formula & space group & functional & B [GPa] \\
\hline
cerium pyrosilicate & Cmmm & ML-r2SCAN+U & 133 \\
Mg2Rb2KF7 & C2 & ML-r2SCAN+U & 53 \\
Y7VFe7Ge4WC4 & P4/nmm & ML-r2SCAN & 113 \\
NiTc2P3 & C2/m & ML-r2SCAN & 206 \\
SnPt2Er & P63/mmc & ML-r2SCAN & 143 \\
ZnPr2Ca5Te4Se7 & Pmmm & ML-r2SCAN+rVV10 & 50 \\
Ga6Rh4Ba & I-42m & ML-r2SCAN & 107 \\
Sc2CuPtO6 & P21/c & ML-r2SCAN & 180 \\
Ag3SiSb7 & P21/m & ML-r2SCAN & 50 \\
Rh6BaAs4 & I4/mmm & ML-r2SCAN & 139 \\
MnCr2Te6 & Pnnm & ML-r2SCAN+U & 38 \\
Ca12Cu3Te6Pt2N & R-3 & ML-r2SCAN & 46 \\